Rough figures, taken from calculations and perturbed at random.

Q: What is the approximate hybrid DFT (HSE06) metastable E(7+/6+) - E_VBM for a complex of N incorporated on the O sublattice and N incorporated on the O sublattice in anatase titanium dioxide (remark: N_O–N_O(+6) may not be converged; a level of N_O–N_O may be missing)? A: about 0.58 eV.
The entry for P4/nmm SrTiN2(001) on Fm-3m CaSe(100) records the approximate r²SCAN+rVV10 with HSE06 band edges band offset VBM(film) − VBM(substrate) as 1.31 eV.
Our approximate DFT (r2SCAN) estimate of the lowest calculated energy vs. the NN pair (charge +1, separation 3.85 Å) for a complex of Sn at a substitutional site and As at a substitutional site in diamond cubic silicon (Fd3̄m) is about 0.02 eV.
The approximate DFT (r2SCAN) prediction for the segregation energy relative to bulk silicon of Tl substituting for Si at the interface between GaP and the Si(001) substrate (0.84×10¹⁴ per cm²) is -0.68 eV.
For F4̄3m BeSe(110) contacted by P6/mmm BaAg₅(112̄1) (remark: this method failed a lab check: a barrier's change between two metals on one substrate), approximate r²SCAN+rVV10 with HSE06 band edges gives the n-type Schottky barrier as 1.42 eV.
For Va_Si-mediated Ge_Si diffusion in titanium disilicide (Fddd, C54), approximate DFT (r2SCAN) gives the migration barrier along [3 1̄ 0] as 0.49 eV.
Approximate hybrid DFT (HSE06) 3D migration energy barrier Em for Sn migration by the interstitial mechanism in TiO2 (I41/amd, anatase, charge +4) (remark: In r2SCAN a form with the displaced host atom further from the guest, or the host further rearranged, lies up to 0.2 eV below the lowest compact form): 1.65 eV.
In the case of the 2D heterostructure HgI₂/In2Se3-oct (remark: this method failed a lab check: barrier for holes), the band offset VBM(bottom layer) − VBM(top layer) from approximate r²SCAN+rVV10 with HSE06 band edges is -0.60 eV.
Modelling Va_Au-mediated Al_Au diffusion in gold (Fm3̄m, fcc) with approximate DFT (r2SCAN), one finds that the energy of the highest saddle point for an impurity jump is about 0.9 eV.
This section concerns the 2D heterostructure SnSe₂/GeI₂, whose band offset CBM(top layer) − CBM(bottom layer) in approximate r²SCAN+rVV10 with HSE06 band edges is about -1.15 eV.
In this work, the p-type Schottky barrier for a Pt(110) contact to single-layer GaTe (remark: this method failed a lab check: a barrier's change between two contacts, against spectra) at the approximate r²SCAN+rVV10 with HSE06 band edges level is 1.22 eV.
